Machine-learning estimates, not calculations

## ferroelectric orthorhombic hafnium(IV) oxide, defect pair of a Li-on-Hf substitution and a C-on-O substitution (Li_{Hf}–C_{O})
surrogate HSE06 results
remark: shallow levels aren't counted
E_c − ε(-3/-5): 1.99 eV

## wurtzite aluminium nitride, defect pair of an Al vacancy defect and a Sr-on-Al substitution (Vac_{Al}–Sr_{Al})
ML-HSE06 results
remark: shallow levels aren't counted
E_c − ε(-3/-4): 2.14 eV